These calculated values have been blurred a little, so none is exact

Task: estimate the approximate HSE06 result for Mg in place of one Hf atom paired with a Zr atom occupying a Hf site in baddeleyite-type HfO2.
Answer: binding energy, neutral complex from neutral partners 0.12 eV